# Properties predicted by machine learning for possibly hypothetical materials (not simulated directly)

| Formula | Symmetry | Method | Remark | Result |
|---|---|---|---|---|
| TiTe in contact with ZnS(110) | - | ML-DFT (r2SCAN) | - | interface energy per unit area -0.38 J/m^2 |
| Ta3V3Cr6N2 | P4mm | ML-DFT (r2SCAN) | - | estimated band gap 0.00 eV |
| Mg6OF11 | Amm2 | ML-r²SCAN+U | - | electron effective mass m* 6.3 m₀ |
| interface of KTaO₃ with La₀.₅Y₀.₅ScO₃ grown on Sr₀.₅Pb₀.₅Hf₀.₅Sn₀.₅O₃(001) | - | an ML model of a dielectric-dependent hybrid+SOC | this method failed a lab check | conduction band offset Ec(second layer) − Ec(first layer) 2.44 eV |
| Ag2ZrS3 | Pm | ML-DFT (r2SCAN) | - | isotopically pure average lattice thermal conductivity at 300 K (r2SCAN, BTE) 0.66 W m⁻¹ K⁻¹ |
| glassy Co₀.₇B₀.₁₃C₀.₁₇ | - | ML-DFT (r2SCAN) | a learned potential made the glass | density 8.06 g cm⁻³ |
| monoclinic Tl₄UTe₄ | C2/m | ML-r²SCAN+rVV10 | - | formation energy -0.58 eV per atom |
| cubic Cr₂RuMg | Fm3̄m | ML-DFT (r2SCAN) | - | plasma frequency 3.37 eV |
| cubic RhPtAgSn(331) surface | F4̄3m | ML-DFT (r2SCAN) | - | surface energy 1.19 J/m^2 |
| tetragonal ZnInGaSe₄(100) surface | I4̄ | ML-DFT (r2SCAN) | - | ionization potential (IP) 6.07 eV |
| CaZr0.75Hf0.25O3/LaGa0.25Sc0.75O3 on NaTa0.75Nb0.25O3(001) | - | an ML model of a dielectric-dependent hybrid+SOC | this method failed a lab check | conduction band offset Ec(second layer) − Ec(first layer) 0.68 eV |
| YIn₃ in contact with H-terminated diamond(110) | - | ML-DFT (r2SCAN) | - | interface energy per unit area -0.20 J/m^2 |